# Properties predicted by machine learning for real and hypothetical materials (not simulated directly)

* TaV$_{3}$Ir$_{12}$ in Pmmn: ML-r²SCAN (remark: without LO-TO splitting) highest Γ-point phonon frequency 247 cm-1
* LiMgSe$_{2}$ in P-4m2: ML-r²SCAN+rVV10 (remark: without LO-TO splitting) highest Γ-point phonon frequency 356 cm-1